Machine-learning estimates, not calculations

Pm-3n W(100) deposited on P2/c InNbO4(110) by ML-estimated r2SCAN+rVV10 (remark: this method failed a lab check: work of separation) -> interfacial work of separation 3 J/m²
P-62m TaN(10-10) deposited on Pm-3m TbHg(100) by ML-estimated r2SCAN+rVV10 -> interfacial work of separation 3.86 J/m²
Fm-3m Ag(111) deposited on Pm-3m TmIn3(100) by ML-estimated r2SCAN+rVV10 -> interfacial work of separation 1.84 J/m²
Im-3m W(110) deposited on C2/m As2Te3(201) by ML-estimated r2SCAN+rVV10 (remark: this method failed a lab check: work of separation) -> interfacial work of separation 2.7 J/m²
Pbcn MgNb2O6(100) on R-3m RbTmO2(0001) by ML-estimated r2SCAN+rVV10 -> interfacial work of separation 0.83 J/m²
Fm-3m InTe(111) deposited on P6_3/mmc La(0001) by ML-estimated r2SCAN+rVV10 -> interfacial work of separation 1.92 J/m²
Cmcm TiSi2(010) on Fm-3m Pb(100) by ML-estimated r2SCAN+rVV10 -> interfacial work of separation 1.64 J/m²
P63/mmc Ta2GaC(0001) on Pbcm PbO(100) by ML-estimated r2SCAN+rVV10 (remark: this method failed a lab check: work of separation) -> interfacial work of separation 1.18 J/m²
Cr(110)–BaO(110) interface by ML-estimated r2SCAN+rVV10 (remark: this method failed a lab check: a work of adhesion's change between two substrates) -> interfacial work of separation 1.56 J/m²
Cmce Ga(111) deposited on P6_3/mmc Ta2AlC(0001) by ML-estimated r2SCAN+rVV10 -> interfacial work of separation 3.99 J/m²
Cr(110)–ZnF2(100) interface by ML-estimated r2SCAN+rVV10 (remark: this method has passed no lab check, and failed one on pairs that react) -> interfacial work of separation 2.07 J/m²
P4132 Ta3Al2C(100) on I4/mmm Ba2ZrS4(001) by ML-estimated r2SCAN+rVV10 (remark: this method failed a lab check: work of separation) -> interfacial work of separation 1.8 J/m²
Ir(001)–BeO(10−10) interface by ML-estimated r2SCAN+rVV10 (remark: this method failed a lab check: a work of adhesion's change between two substrates) -> interfacial work of separation 1.01 J/m²
I41/amd MoB(001) on Fm-3m MgO(100) by ML-estimated r2SCAN+rVV10 (remark: this method failed a lab check: work of separation) -> interfacial work of separation 0.66 J/m²
Pm-3m ErMg(100) deposited on Pm-3m ScRh3(110) by ML-estimated r2SCAN+rVV10 -> interfacial work of separation 4.42 J/m²
R-3m PtCoO2(11-20) deposited on P4/mmm FePd(001) by ML-estimated r2SCAN+rVV10 -> interfacial work of separation 3.92 J/m²
Fm-3m PaAs(100) deposited on P4_2/nmc ZrO2(100) by ML-estimated r2SCAN+rVV10 (remark: this method failed a lab check: work of separation) -> interfacial work of separation 1.32 J/m²
C2/m Lu2Si2O7(010) deposited on P-3m1 MgBr2(0001) by ML-estimated r2SCAN+rVV10 -> interfacial work of separation 0.35 J/m²
Fe(110)–Nb-terminated Nb2AlC(0001) interface by ML-estimated r2SCAN+rVV10 (remark: this method has passed no lab check, and failed one on pairs that react) -> interfacial work of separation 5.1 J/m²
Fm-3m Cu(100) on I4/mcm Cr5B3(101) by ML-estimated r2SCAN+rVV10 -> interfacial work of separation 4.16 J/m²
Fm-3m Pt(111) deposited on Pnma IrSi(010) by ML-estimated r2SCAN+rVV10 -> interfacial work of separation 4.02 J/m²
Pm-3m NiAl(110) on C2/c SrGa4O7(110) by ML-estimated r2SCAN+rVV10 (remark: this method failed a lab check: work of separation) -> interfacial work of separation 1.79 J/m²
Pnma Ir2Si(010) deposited on P6_3/mmc TiSe(10-10) by ML-estimated r2SCAN+rVV10 -> interfacial work of separation 2.27 J/m²
Fd-3m LuIr2(111) on Fm-3m Al(100) by ML-estimated r2SCAN+rVV10 -> interfacial work of separation 4.2 J/m²